strontium platinum fluoride (SrPtF6) (space group R-3) by ML-hybrid DFT (HSE06) → reflectance below the gap 0.041